At the ML-r2SCAN level, non-crystalline zinc indium tin oxide (In/(Zn+In+Sn) = 0.33, Sn/(Zn+In+Sn) = 0.03) (remark: a learned potential made the glass) shows a static dielectric constant ε0 of 14.1.